Neural-network predictions for materials that may not exist (not simulated directly)

When ZnTiWO6 (P-31c, trigonal) is calculated with ML-DFT-r2SCAN, the Pugh ratio (K/G) is 2.5.
We ran ML-DFT-r2SCAN on YbPdIn4 (Cmcm, orthorhombic) and found that its absorption cross section per particle volume (C_abs/V) for a small sphere immersed in water, 700 to 1350 nm is 3.7 μm²/μm³.
When Sr2Zn4GaSi3 (P-4m2, tetragonal) is calculated with ML-DFT-r2SCAN, the absorption cross section per particle volume (C_abs/V) for a small sphere immersed in water, 400 to 700 nm is 10 μm²/μm³.
When TaW2Fe9 (R-3m, rhombohedral) is calculated with ML-DFT-r2SCAN, the unscreened free-carrier plasma energy ħω_p is 2.9 eV.
We ran ML-DFT-PBEsol on Ti2MnGa (I4/mmm) and found that its absolute value of the spin polarization at E_F is 3 %.
We ran ML-DFT-HSE06 on Sb on Sn's site in Cu6Zn3Sn3Se4S8 (Cm) (remark: further charges may be stable) and found that its donor level (1+/0) below E_c is 0.4 eV.
When TiCuGePt (P4/nmm, tetragonal) is calculated with ML-DFT-r2SCAN, the imaginary part of the dielectric constant due to interband transitions at 0.5 eV is 35.
When SrGa4O7(001) covered by Ni3Ge(110) is calculated with ML-r²SCAN+rVV10 with HSE06 band edges (remark: this method failed a lab check), the Schottky barrier height for holes is 3.0 eV.
When Ti3Mg2Al (P4/mmm) is calculated with ML-DFT-r2SCAN, the average sound velocity is 4.4 km s⁻¹.
When Ba6Mn15V3Cr3O34 (P-1, triclinic) is calculated with ML-r²SCAN+U, the vibrational free energy at 1000 K is -247 meV/atom.
We ran ML-r²SCAN+rVV10 on Fm-3m BaF2(110) on I-4 Cu2ZnSnS4(100) and found that its interfacial dipole shift is -0.4 eV.
When In5GaSn14Ir7Au7 (C2/m, monoclinic) is calculated with ML-DFT-r2SCAN, the current spin polarization is 17 %.
When La2AlCrO6 (R3, rhombohedral) is calculated with ML-DFT-r2SCAN, the highest magnetic moment on any atom is 2.3 μB.
We ran ML-DFT-r2SCAN on YPtAl3 (I4mm, tetragonal) and found that its (ρλ)_max (worst transport axis) is 15 ×10⁻¹⁶ Ω m².
We ran ML-r²SCAN shifted to the HSE06 gap on Rh2(SO4)3 (R-3, rhombohedral) and found that its photon energy at which the direct absorption coefficient reaches 1 μm⁻¹ is 3.6 eV.
When Rb2TlBr3 (P-1, triclinic) is calculated with ML-r²SCAN+SOC, the spin-splitting coefficient α for conduction electrons is 0.000 eV Å.